Surrogate-model predictions

## Hf₃AlN(001)/Ga₂Te₅(121)
ML-predicted r2SCAN+rVV10 results
remark: this method failed a lab check: work of separation
W_sep: 2.5 J m⁻²

## tetragonal YSi₂(001)/Rh₂S₃(100)
ML-predicted r2SCAN+rVV10 results
remark: this method failed a lab check: work of separation
W_sep: 1.8 J m⁻²

## C2/c Pd5B2(201) on I4/mmm Sr4As2O(101)
ML-predicted r2SCAN+rVV10 results
remark: this method failed a lab check: work of separation
W_sep: 2.1 J m⁻²

## Fm-3m ScS(100) on Pnma GeS(001)
ML-predicted r2SCAN+rVV10 results
remark: this method failed a lab check: work of separation
W_sep: 0.7 J m⁻²

## Pm-3m VIr3(100) on I4/mmm Sr4As2O(001)
ML-predicted r2SCAN+rVV10 results
remark: this method failed a lab check: work of separation
W_sep: 1.8 J m⁻²

## NbAs(101)/AlN(101̄0)
ML-predicted r2SCAN+rVV10 results
remark: this method failed a lab check: work of separation
W_sep: 1.6 J m⁻²

## BaMoO₃(110)/AlAs(110)
ML-predicted r2SCAN+rVV10 results
remark: this method failed a lab check: work of separation
W_sep: 1.7 J m⁻²

## TaB₂(101̄1)/Ba₂CaWO₆(112)
ML-predicted r2SCAN+rVV10 results
remark: this method failed a lab check: work of separation
W_sep: 1.7 J m⁻²

## K(110) on Ti-ended PbTiO3(100) (tetragonal perovskite structure)
ML-predicted r2SCAN+rVV10 results
remark: this method failed a lab check: a work of adhesion's change between two substrates
W_sep: 1.1 J m⁻²

## Cmcm TiSi2(010) on Pm-3m SrMg(110)
ML-predicted r2SCAN+rVV10 results
W_sep: 2.2 J m⁻²

## Ag(110)/body-centered cubic W(110)
ML-predicted r2SCAN+rVV10 results
W_sep: 2.9 J m⁻²

## Pt₆Si₅(001)/AlSb(110)
ML-predicted r2SCAN+rVV10 results
remark: this method failed a lab check: work of separation
W_sep: 1.9 J m⁻²

## P63/mmc Ti3Al(10-10) on I-4 InPS4(100)
ML-predicted r2SCAN+rVV10 results
remark: this method failed a lab check: work of separation
W_sep: 2.7 J m⁻²

## HfSi₂(001)/cubic La(111)
ML-predicted r2SCAN+rVV10 results
W_sep: 2.8 J m⁻²

## RuAl(110)–PtCoO₂(112̄0) interface
ML-predicted r2SCAN+rVV10 results
remark: this method has passed no lab check, and failed one on pairs that react
W_sep: 3 J m⁻²

## Fm-3m Co2FeAl(110) on P63/mmc Pt2B(0001)
ML-predicted r2SCAN+rVV10 results
W_sep: 4.1 J m⁻²